Task: estimate the ML-r2SCAN+rVV10 with HSE06 band edges result for F-43m BP(110) on I4/mmm Bi2O2Se(103).
Answer: ΔE_v (film relative to the substrate) 0.55 eV

Q: What does ML-r2SCAN+rVV10 with HSE06 band edges give for FeF2(001)/TiO2(101) (P42/mnm)?
A: The ΔE_v (film relative to the substrate) is 1.18 eV.

Q: What does ML-r2SCAN+rVV10 with HSE06 band edges give for NaBr(110)/AlO2H(100)?
A: The ΔE_v (film relative to the substrate) is 1.23 eV.

Q: What does ML-r2SCAN+rVV10 with HSE06 band edges give for TiPtSn(110)/LaScO3(001)?
A: The ΔE_v (film relative to the substrate) is 3.42 eV.

Task: estimate the ML-r2SCAN+rVV10 with HSE06 band edges result for Immm Sr2PdO3(001) on Fm-3m NiO(100).
Answer: ΔE_v (film relative to the substrate) 0.34 eV

Task: estimate the ML-r2SCAN+rVV10 with HSE06 band edges result for CaNb2O6(100)/SiC2N4(100).
Answer: ΔE_v (film relative to the substrate) 0.31 eV

Task: estimate the ML-r2SCAN+rVV10 with HSE06 band edges result for SrZn2As2(0001)/BaMg2Sb2(0001).
Answer: ΔE_v (film relative to the substrate) 0.20 eV

Q: What does ML-r2SCAN+rVV10 with HSE06 band edges give for Pbam PbZrO3(001) on F-43m GaN(110)?
A: The ΔE_v (film relative to the substrate) is -0.64 eV.

Task: estimate the ML-r2SCAN+rVV10 with HSE06 band edges result for CaS(100)/monoclinic Ga2O3(100).
Answer: ΔE_v (film relative to the substrate) 2.24 eV

Task: estimate the ML-r2SCAN+rVV10 with HSE06 band edges result for Fddd Sc2S3(001) on P63mc CdSe(11-20).
Answer: ΔE_v (film relative to the substrate) -0.11 eV

Task: estimate the ML-r2SCAN+rVV10 with HSE06 band edges result for LaOBr(001)/KYS2(0001).
Answer: ΔE_v (film relative to the substrate) -4.40 eV

Q: What does ML-r2SCAN+rVV10 with HSE06 band edges give for NaBr(100)/In2S3(001)?
A: The ΔE_v (film relative to the substrate) is -0.92 eV.